Surrogate-model predictions

I4/mmm Pt2Si(112) on Fm-3m Ag(111) was studied in surrogate r2SCAN+rVV10, where its W_sep equals 2.4 J/m2.

YSi (010) covered by Ni (001) was studied in surrogate r2SCAN+rVV10 (remark: this method has passed no lab check, and failed one on pairs that react), where its W_sep equals 3.19 J/m2.

I-4 Zr3Te(101) on P6/mmm HfB2(0001) was studied in surrogate r2SCAN+rVV10, where its W_sep equals 5.27 J/m2.

CeO2 (111) on a Cs2TeCl6 (111) substrate was studied in surrogate r2SCAN+rVV10, where its W_sep equals 0.35 J/m2.

Within surrogate r2SCAN+rVV10, Li2AgSb (110) on a CuGaS2 (101) substrate is found to have a W_sep of 0.91 J/m2.

Ta (110) on a MgSe (100) substrate was studied in surrogate r2SCAN+rVV10 (remark: this method failed a lab check: work of separation), where its W_sep equals 1.67 J/m2.

Pt2Ge (10-10) on a monoclinic ZrO2 (11-1) substrate was studied in surrogate r2SCAN+rVV10 (remark: this method failed a lab check: work of separation), where its W_sep equals 1.11 J/m2.

MgTe (11-20) on a RbI (110) substrate was studied in surrogate r2SCAN+rVV10, where its W_sep equals 0.26 J/m2.

Within surrogate r2SCAN+rVV10, MnSb (10-10) on a MoC (11-20) substrate is found to have a W_sep of 2.44 J/m2.

HgCdTe2 (100) [zincblende (110)] on a RuAl2 (111) substrate was studied in surrogate r2SCAN+rVV10, where its W_sep equals 1.43 J/m2.

Within surrogate r2SCAN+rVV10, LuS (100) on a CaMg2As2 (0001) substrate (remark: this method failed a lab check: work of separation) is found to have a W_sep of 0.91 J/m2.

MgPd (111) on a TbZn (111) substrate was studied in surrogate r2SCAN+rVV10, where its W_sep equals 2.87 J/m2.